Calculated results with some random noise added

Formula & Symmetry & Case & Method & Remark & Result \\
\hline
4H-SiC & - & substitutional P on the C site adjacent to substitutional vanadium on the Si site & approximate HSE06 hybrid DFT & - & trap level Et − Ev (+/0) 1.8 eV \\
monoclinic HfO2 & - & W substituting for Hf paired with a V_Hf vacancy & approximate HSE06 & W_Hf–v_Hf can rearrange into a lower defect & transition level for -2/-3 relative to the VBM 4.14 eV \\
monoclinic ZrO2 & P21/c & Nb substituting for Zr paired with the Mg-on-Zr substitution at nearest-neighbour distance & approximate HSE06 & - & E(-2/-3) − E_VBM 4.3 eV \\
α-Al2O3 & - & nearest-neighbor pair of Zr in place of one Al atom and C in place of one O atom & approximate HSE06 & C_O–Zr_Al(+7) has rearranged away from the named sites; C_O–Zr_Al(+7) may not be converged; C_O–Zr_Al(+5) may not be converged; the host may rearrange around C_O–Zr_Al(+5); the host may rearrange around C_O–Zr_Al(+7) & transition level for +7/+5 relative to the VBM 0.52 eV \\